Q: What does ML-r2SCAN meta-GGA give for the MgB2/Si(100) metal-semiconductor junction?
A: The interface energy per unit area is 1.1 J/m^2.

Q: What does ML-r²SCAN with HSE06's shift give for amorphous Ba41Zr36Ti23 oxide (remark: a learned potential made the glass; this method failed a lab check)?
A: The predicted Tauc-plot optical bandgap is 4.8 eV.

Task: estimate the ML-HSE06 with spin-orbit coupling where it matters, averaged at 300 K, over all directions result for Al4SnBi2Se10 in P4/nnc (carriers: holes).
Answer: average hole effective mass (HSE06) 1.5 mₑ

Task: estimate the ML-r2SCAN meta-GGA result for the Mg2Ni7P4 (110) surface in Pmn21.
Answer: electron work function 4.3 eV

Q: What does ML-r2SCAN meta-GGA give for Li6YScSe9 in P1 (temperature: 300)?
A: The average lattice thermal conductivity κL at 300 K without isotope scattering (Boltzmann transport equation, r2SCAN) is 1.0 W/m·K.

Task: estimate the ML-r²SCAN+rVV10 with HSE06 band edges result for In(101) on Sn-terminated orthorhombic perovskite-type CaSnO3(010).
Answer: n-SBH 1.0 eV

Task: estimate the ML model of the study of a defect (r²SCAN, against HSE06's band edges, with one trapped carrier's self-interaction removed) result for La on Ba's site in Cs7RbBa11GeS16 in P1 (remark: further charges may be stable).
Answer: ΔHf of the defect at EF = E_VBM + Eg/2 in its most favorable growth limit 0.0 eV

Q: What does ML-r²SCAN with HSE06's shift give for melt-quenched amorphous 32.7Nb2O5–63.9SiO2–3.4Bi2O3 (mol%) (remark: a learned potential made the glass; this method failed a lab check)?
A: The predicted Tauc-plot optical bandgap is 4.5 eV.

Q: What does ML-r²SCAN with HSE06 band edges give for the HfSi2/CdSe(0001) metal-semiconductor junction (remark: this method failed a lab check)?
A: The n-SBH is -0.5 eV.

Q: What does ML-r2SCAN meta-GGA give for MgHg2ZnTe4 in I-4?
A: The ε∞ (r2SCAN) is 9.

Task: estimate the ML-r2SCAN meta-GGA result for Mg6SeS5 in C2/m.
Answer: optical permittivity ε_opt 5.1

Q: What does ML-RPBE give for the ScAlAs (210) surface in Pnma?
A: The ΔE_CO* (RPBE) is -0.8 eV.